Estimated by a model fitted to DFT

When N on O's site next to Sn on Hf's site in monoclinic HfO2 [P21/c] is calculated with surrogate HSE06 (remark: shallow levels aren't counted), the transition level (+4/+5) above Ev is 0.57 eV. We ran ML-estimated HSE06 on B on C's site next to Se on C's site in C [Fd-3m] (remark: shallow levels aren't counted) and found that its donor level (0/+1) above Ev is 3.81 eV. When a complex of N substituting for O and C substituting for Al in theta-Al2O3 is calculated with surrogate HSE06 (remark: shallow levels aren't counted), the donor level (0/+1) above Ev is 1.26 eV. We ran surrogate HSE06 on Ti on Zr's site next to interstitial Na in monoclinic ZrO2 [P21/c] (remark: shallow levels aren't counted) and found that its donor level (0/+1) above Ev is 3.39 eV. We ran ML-estimated HSE06 on Al on Si's site next to Au on Si's site in diamond cubic Si [Fd-3m] (remark: shallow levels aren't counted) and found that its donor level (0/+1) above Ev is 0.13 eV. We ran ML-HSE06 on a complex of Zr substituting for Si and Re substituting for Si in α-quartz O2Si [#154] (remark: shallow levels aren't counted) and found that its donor level (0/+1) above Ev is 4.22 eV. When a complex of a missing Si atom and a Si-on-C antisite in 4H-CSi is calculated with estimated HSE06 (remark: shallow levels aren't counted), the double donor level (+1/+2) above Ev is 0.34 eV. When a complex of F in an interstitial position and S substituting for N in wurtzite GaN is calculated with ML-HSE06 (remark: shallow levels aren't counted), the transition level (0/+2) above Ev is 0.26 eV. When a complex of K substituting for Zr and As substituting for Hf in ordered Hf0.5Zr0.5O2 [#7] (alloy in an ordered configuration) is calculated with estimated HSE06 (remark: shallow levels aren't counted), the double donor level (+1/+2) above Ev is 0.9 eV.